Machine-learning estimates, not calculations

According to ML-predicted r²SCAN+rVV10, α-W(110) covered by tetragonal yttrium disilicide (103) has a work of separation of 3.7 J/m².

At the ML-predicted r²SCAN+rVV10 level, fcc lead(100) covered by oP10-CrB4(001) shows a work of separation of 1.86 J/m².

At the ML-predicted r²SCAN+rVV10 level, cubic rhodium silicide (110) covered by tetragonal MnIr(101) shows a work of separation of 3.57 J/m².

According to ML-predicted r²SCAN+rVV10, Cmcm NiB(010) on I4/mmm La2O2Te(103) (remark: this method failed a lab check: work of separation) has a work of separation of 1.2 J/m².

According to ML-predicted r²SCAN+rVV10, tetragonal copper dialuminide (211) covered by cubic LaMg(111) has a work of separation of 2.35 J/m².

According to ML-predicted r²SCAN+rVV10, tetragonal tin dioxide (100) covered by hexagonal nickel antimonide (10-10) (remark: this method failed a lab check: work of separation) has a work of separation of 0.63 J/m².

At the ML-predicted r²SCAN+rVV10 level, cubic zirconium dodecaboride (100) covered by hexagonal hafnium(10-10) shows a work of separation of 5.39 J/m².

According to ML-predicted r²SCAN+rVV10, rhombohedral aluminum fluoride (10-14) covered by hexagonal chromium aluminum carbide (0001) (remark: this method failed a lab check: work of separation) has a work of separation of 0.96 J/m².

At the ML-predicted r²SCAN+rVV10 level, cubic titanium nitride (100) covered by hexagonal manganese bismuth (10-10) shows a work of separation of 0.75 J/m².

According to ML-predicted r²SCAN+rVV10, P63/mmc Cr2AlC(0001) on P63/mmc SrCuAs(0001) (remark: this method failed a lab check: work of separation) has a work of separation of 1.21 J/m².

According to ML-predicted r²SCAN+rVV10, cubic ScPt3(110) covered by orthorhombic hafnium monosilicide (001) has a work of separation of 4.16 J/m².

According to ML-predicted r²SCAN+rVV10, tetragonal Cu2ZnSiTe4(001) covered by face-centered cubic silver(100) (remark: this method failed a lab check: work of separation) has a work of separation of 1.04 J/m².

According to ML-predicted r²SCAN+rVV10, orthorhombic dimolybdenum carbide (010) covered by trigonal tantalum hemicarbide (10-10) has a work of separation of 5.5 J/m².

According to ML-predicted r²SCAN+rVV10, tetragonal magnesium silicon arsenide (110) covered by trigonal Ni2In3(10-10) (remark: this method failed a lab check: work of separation) has a work of separation of 1.96 J/m².

According to ML-predicted r²SCAN+rVV10, tetragonal scandium phosphate (110) covered by tetragonal copper dialuminide (110) (remark: this method failed a lab check: work of separation) has a work of separation of 0.71 J/m².

According to ML-predicted r²SCAN+rVV10, hexagonal scandium diboride (0001) covered by tetragonal Hf3Te2(001) has a work of separation of 1.76 J/m².